Approximate values from a learned model for real and hypothetical materials

With ML-HSE06, we obtain for K3CoO3 (C2/m) an optical birefringence of 0.183.
Calculations on CoPt2Zn (P1) with ML-r²SCAN yield a R at λ = 650 nm of 61.3 %.
Calculations on an interstitial H atom (H_i) in Sc3AlSb4 (P-43m) with ML-r2SCAN+rVV10, against HSE06's band edges yield a deepest defect transition level, from the nearer of the VBM and CBM of 0.283 eV.
With ML-r²SCAN, we obtain for HfAg4Au4 (I212121) a minimum plasma energy ħω_p of 3.90 eV.